Estimates, from a fitted model

Columns: ML-estimated band gap [eV]; ML-estimated rigidity [gigapascals]; ML-estimated atomic volume [Å³ per atom]; ML-estimated temperature of fusion [K]; ML-estimated bulk modulus [gigapascals]
K2Sr3(Rh4O7)4 1.20, 62, 11.53, 1700, 179
Br4 Ca1 Ce1 2.85, 11, 31.6, 1000, 24.6
Ga0.95Al0.05F3 8.21, 47, 11.68, 1200, 32.4
PrAl0.5Ga0.5O3 5.16, 90, 11.24, 2000, 177
Ca0.7C0.3HfN2 2.48, 71, 13.22, 2200, 145
As1 Ga1 Gd4 S9 2.42, 31, 21.8, 1500, 66
EuPS0.3Se2.7 1.98, 17, 26.0, 1100, 35.5
H4 N1 O8 S2 Sm1 6.27, 18, 10.78, 730, 43.0
Ir1 S6 W1 Yb1 1.15, 32, 19.73, 1500, 61
La2 O6 Se1 4.61, 45, 14.36, 1900, 115
InNaS4Zn2 3.11, 19, 22.6, 1400, 51
Ag1 Cs2 F6 Sb1 3.86, 13, 20.0, 820, 37.5
PbTe0.45Se0.3465O0.0035S0.2 (Fm-3m, no. 225) 0.33, 25, 30.1, 1200, 45.8
Zr0.74Ta1.26N3.03O0.12 1.71, 110, 11.20, 2200, 262
P2 Te1 (P4/nmm, no. 129) 1.08, 20, 24.3, 830, 27.9
LiNb3(AsO3)4 3.01, 31, 14.16, 1200, 51